{"formula": "LaInO3/Ba0.5Sr0.5HfO3 on BaSnO3(001)", "xc": "an ML model of a dielectric-dependent hybrid + SOC", "remark": "this method failed a lab check", "conduction band offset E_c(Ba₀.₅Sr₀.₅HfO₃) − E_c(LaInO₃) [eV]": 0.7}
{"formula": "LaLuO3/Ba0.5Sr0.5TiO3 on PrScO3(001)", "xc": "an ML model of a dielectric-dependent hybrid + SOC", "remark": "this method failed a lab check", "conduction band offset E_c(Ba₀.₅Sr₀.₅TiO₃) − E_c(LaLuO₃) [eV]": -3.5}
{"formula": "β-Al₀.₇₅In₀.₂₅GaO₃–β-AlGaO₃ heterointerface, (001) orientation, at the in-plane lattice constant of β-Al₁.₂₅In₀.₂₅Ga₀.₅O₃", "xc": "an ML model of a dielectric-dependent hybrid + SOC", "remark": "this method failed a lab check", "conduction band offset E_c(β-AlGaO₃) − E_c(β-Al₀.₇₅In₀.₂₅GaO₃) [eV]": 0.5}
{"formula": "β-Ga2O3/β-Lu0.25Ga1.75O3 on β-Y2O3(−201)", "xc": "an ML model of a dielectric-dependent hybrid + SOC", "remark": "this method failed a lab check", "conduction band offset E_c(β-Lu₀.₂₅Ga₁.₇₅O₃) − E_c(β-Ga₂O₃) [eV]": 0.3}
{"formula": "β-Al₁.₂₅In₀.₂₅Ga₀.₅O₃–β-AlIn₀.₅Ga₀.₅O₃ heterointerface, (010) orientation, at the in-plane lattice constant of β-AlGaO₃", "xc": "an ML model of a dielectric-dependent hybrid + SOC", "remark": "this method failed a lab check", "conduction band offset E_c(β-AlIn₀.₅Ga₀.₅O₃) − E_c(β-Al₁.₂₅In₀.₂₅Ga₀.₅O₃) [eV]": -0.8}
{"formula": "Ca₀.₅Pb₀.₅HfO₃–LaScO₃ heterointerface, (001) orientation, at the in-plane lattice constant of Ba₀.₅Ca₀.₅ZrO₃", "xc": "an ML model of a dielectric-dependent hybrid + SOC", "remark": "this method failed a lab check", "conduction band offset E_c(LaScO₃) − E_c(Ca₀.₅Pb₀.₅HfO₃) [eV]": 0.7}
{"formula": "LaGaO3/La0.5Y0.5ScO3 on SrHf0.25Ti0.75O3(001)", "xc": "an ML model of a dielectric-dependent hybrid + SOC", "remark": "this method failed a lab check", "conduction band offset E_c(La₀.₅Y₀.₅ScO₃) − E_c(LaGaO₃) [eV]": 0.8}
{"formula": "β-(Al₀.₁₂₅Ga₀.₈₇₅)₂O₃–β-Al₀.₅In₀.₅GaO₃ heterointerface, (−201) orientation, at the in-plane lattice constant of β-Ga₂O₃", "xc": "an ML model of a dielectric-dependent hybrid + SOC", "remark": "this method failed a lab check", "conduction band offset E_c(β-Al₀.₅In₀.₅GaO₃) − E_c(β-Al₀.₂₅Ga₁.₇₅O₃) [eV]": -0.1}
{"formula": "Sr₀.₅Ca₀.₅TiO₃–Sr₀.₅Pb₀.₅TiO₃ heterointerface, (001) orientation, at the in-plane lattice constant of CaZr₀.₇₅Ti₀.₂₅O₃", "xc": "an ML model of a dielectric-dependent hybrid + SOC", "remark": "this method failed a lab check", "conduction band offset E_c(Sr₀.₅Pb₀.₅TiO₃) − E_c(Sr₀.₅Ca₀.₅TiO₃) [eV]": -0.1}
{"formula": "β-AlGaO3/β-Al0.5In0.25Ga1.25O3 on β-AlGaO3(−201)", "xc": "an ML model of a dielectric-dependent hybrid + SOC", "remark": "this method failed a lab check", "conduction band offset E_c(β-Al₀.₅In₀.₂₅Ga₁.₂₅O₃) − E_c(β-AlGaO₃) [eV]": -0.7}
{"formula": "β-(Al₀.₆₂₅Ga₀.₃₇₅)₂O₃–β-(In₀.₂₅Ga₀.₇₅)₂O₃ heterointerface, (−201) orientation, at the in-plane lattice constant of β-Al₀.₇₅In₀.₂₅GaO₃", "xc": "an ML model of a dielectric-dependent hybrid + SOC", "remark": "this method failed a lab check", "conduction band offset E_c(β-In₀.₅Ga₁.₅O₃) − E_c(β-Al₁.₂₅Ga₀.₇₅O₃) [eV]": -1.2}
{"formula": "β-AlGaO₃–β-Al₁.₅In₀.₂₅Ga₀.₂₅O₃ heterointerface, (−201) orientation, at the in-plane lattice constant of β-AlGaO₃", "xc": "an ML model of a dielectric-dependent hybrid + SOC", "remark": "this method failed a lab check", "conduction band offset E_c(β-Al₁.₅In₀.₂₅Ga₀.₂₅O₃) − E_c(β-AlGaO₃) [eV]": 0.1}